Machine-learning estimates, not calculations

estimated r2SCAN gives Sb on Al moving with a neighbouring V_Al, q = -1 in α-Al2O3 a long-range migration barrier of 2.64 eV.
ML-DFT (r2SCAN) predicts that vanadium hopping between interstitial positions in GaP (space group F4̄3m, No. 216) (zinc-blende, charge state +2) has a migration barrier of 1.41 eV.
ML-estimated r2SCAN predicts that oxygen hopping via vacancies in NiSi (space group Pnma) (orthorhombic, on Ni's site, paired with a vacancy of Ni) has a kinetic barrier to long-range diffusion of 2.12 eV.
ML-predicted HSE06 predicts that Ru interstitial in charge state +1 in bulk hexagonal BN has a migration barrier of 0.46 eV.
surrogate r2SCAN predicts that W_i with charge +1 in GaAs (space group F-43m) (zinc-blende) has an energy barrier for diffusion (excluding formation) of 1.07 eV.
ML-estimated r2SCAN predicts that migration of interstitial Si in MoS2 (space group P63/mmc) (bulk 2H, charge -2) has a migration barrier of 1.13 eV.
ML-HSE06 predicts that Pt_int [+2] in YOF (space group R-3m) (rhombohedral) has a migration barrier of 2.12 eV.
ML-estimated r2SCAN gives the +2 state of interstitial Ti in bixbyite In2O3 a migration enthalpy of 1.61 eV.
ML-predicted r2SCAN predicts that Mg_C bound to a nearest-neighbour C vacancy [-2] in SiC (4H) has a migration barrier of 4.25 eV.
ML-predicted r2SCAN gives Ta_int(+2) in ZnS (space group F-43m) (zinc-blende) a long-range migration barrier of 1.25 eV.
ML-r2SCAN gives diffusing Ti interstitials, q = +4 in wurtzite AlN a long-range migration barrier of 2.23 eV.
ML-predicted HSE06 predicts that vacancy-mediated Fe_Ti (V_Ti partner) carrying total charge 0 in TiO2 (space group I41/amd) (anatase) has a migration barrier of 2.47 eV.